VSe2/1L-ZrSe2 by ML-r2SCAN+rVV10 => unrelaxed work of adhesion 0.3 J/m²
Zr (0001)/1L-Sb2Te3 by ML-r2SCAN+rVV10 => unrelaxed work of adhesion 3.9 J/m²
MoSi2 (110)/1L-MoSe2 by ML-r2SCAN+rVV10 => unrelaxed work of adhesion 0.8 J/m²
PtTe/1L-MoSSe (S side down) by ML-r2SCAN+rVV10 => unrelaxed work of adhesion 0.3 J/m²
monolayer WSe2 on TaN(100) by ML-r2SCAN+rVV10 => unrelaxed work of adhesion 1.1 J/m²
monolayer BiOCl on Rh(110) by ML-r2SCAN+rVV10 => unrelaxed work of adhesion 0.9 J/m²
monolayer TiS3 on TaC(100) by ML-r2SCAN+rVV10 => unrelaxed work of adhesion 1.0 J/m²
TiC (100)/1L-ZrS3 by ML-r2SCAN+rVV10 => unrelaxed work of adhesion 0.4 J/m²